crystal  symmetry  method  remark  predicted band gap [eV]
orthorhombic Co$_{11}$Sm$_3$B$_4$  Cmmm  ML-r2SCAN meta-GGA  4f levels left out  0.00